Machine-learning estimates, not calculations

| Crystal | Space group | System | Functional | Result |
|---|---|---|---|---|
| α-Al2O3 | - | nearest-neighbor pair of a manganese interstitial and niobium on the aluminum site | surrogate HSE06 | binding energy (positive if they attract) (Nb_Al(+2) + Mn_i(+4) → Nb_Al–Mn_i(+6)) -2.46 eV |
| SiO2 | P3221 | H on interstitial sites in charge state -1, α-quartz | surrogate HSE06 | long-range migration barrier 0.72 eV |